This document contains no calculations or measurements, only machine-learned estimates of what each named method would give. Some random noise has been added.

If estimated r2SCAN meta-GGA is used for an interface holding Cl at a coverage of 0.19 ML between In(101) and TiN(110) (rock salt structure) (remark: not checked against measurements), the resulting relaxed film-substrate work of separation is 1.18 J/m2.
Next is the Au(111)/Mo-terminated Mo3Si(001) (A15 structure) stack with 5.6e14 atoms/cm² of N between the layers (remark: not checked against measurements), where estimated r2SCAN meta-GGA puts the relaxed work of adhesion at 1.30 J/m2.
What does estimated r²SCAN+rVV10 give for the interfacial work of separation (both surfaces relaxed, impurity retained by the one that binds it more strongly) of Al(111) on Nb-terminated NbB2(0001) (aluminium diboride structure) with a sheet density of 1.4e15 S atoms per cm² between them (remark: this method has passed no lab check, and failed one on pairs that react)? 1.3 J/m2.
Going by estimated r2SCAN meta-GGA, the impurity-modified work of separation for the Nb(110)/MgO(001) (rock salt structure) interface after the addition of an amount of H equivalent to 0.44 ML (remark: not checked against measurements) should be 0.3 J/m2.
Estimated r²SCAN+rVV10 work of separation after relaxation for the Pd(001)/O-terminated PtCoO2(0001) (delafossite structure) boundary decorated with 7.3e14 C atoms per square centimetre (remark: this method has passed no lab check, and failed one on pairs that react): 1.9 J/m2.
Within the estimated r2SCAN meta-GGA approximation, the relaxed work of separation for the RuAl(110)/NiGe(011) (MnP structure) junction incorporating N at 9.8 atoms per nm² (remark: not checked against measurements) takes the value 1.1 J/m2.
The table lists the estimated r2SCAN meta-GGA relaxed separation work (lower of the values for leaving the impurity on the film or on the substrate) for a layer of Cr(110) on a substrate of LaScO3(100) (orthorhombic perovskite structure) with S at 4.4 atoms per nm² sandwiched between them (remark: not checked against measurements) as 0.7 J/m2.
